amorphous Ge0.05As0.57Te0.28S0.1 | ML-r2SCAN+rVV10 (remark: a learned potential made the glass) | Young modulus: 22.0 GPa
amorphous Si0.77Al0.17Zr0.06O1.92 | ML-r2SCAN+rVV10 (remark: a learned potential made the glass) | Young modulus: 71 GPa
amorphous Ti0.72W0.16Pb0.12O2.04 | ML-r2SCAN+rVV10 (remark: a learned potential made the glass) | Young modulus: 83 GPa
amorphous Zn0.3C0.16N0.27H0.27 (2.728 g/cm3) | ML-r2SCAN+rVV10 (remark: a learned potential made the glass) | Young modulus: 217 GPa
amorphous Ge0.27Sb0.13Te0.48Se0.12 | ML-r2SCAN+rVV10 (remark: a learned potential made the glass) | Young modulus: 22.2 GPa
amorphous Si52B23Ge15Ti10 oxide | ML-r2SCAN+rVV10 (remark: a learned potential made the glass) | Young modulus: 48.9 GPa
amorphous In0.86W0.09Si0.05O1.66 | ML-r2SCAN+rVV10 (remark: a learned potential made the glass) | Young modulus: 98 GPa
amorphous Ge0.24Te0.37S0.39 | ML-r2SCAN+rVV10 (remark: a learned potential made the glass) | Young modulus: 17.8 GPa
amorphous bismuth aluminum oxynitride (Al/(Bi+Al) = 0.09, N/(N+O) = 0.5) | ML-r2SCAN+rVV10 (remark: a learned potential made the glass) | Young modulus: 46.8 GPa
amorphous Si45Sn40In15 oxide | ML-r2SCAN+rVV10 (remark: a learned potential made the glass) | Young modulus: 86 GPa
amorphous Si0.44P0.27B0.21Al0.08O1.99 | ML-r2SCAN+rVV10 (remark: a learned potential made the glass) | Young modulus: 53 GPa
amorphous Al63Fe37 oxynitride with 22% N | ML-r2SCAN+rVV10 (remark: a learned potential made the glass) | Young modulus: 148 GPa
amorphous Ge21As11Se68 | ML-r2SCAN+rVV10 (remark: a learned potential made the glass) | Young modulus: 13.8 GPa
amorphous Ti30Zr29Si27Al14 oxide | ML-r2SCAN+rVV10 (remark: a learned potential made the glass) | Young modulus: 106 GPa
amorphous Si23Ge16Te61 | ML-r2SCAN+rVV10 (remark: a learned potential made the glass) | Young modulus: 19.9 GPa
amorphous Ta56Si29Zr9Bi6 oxide | ML-r2SCAN+rVV10 (remark: a learned potential made the glass) | Young modulus: 80 GPa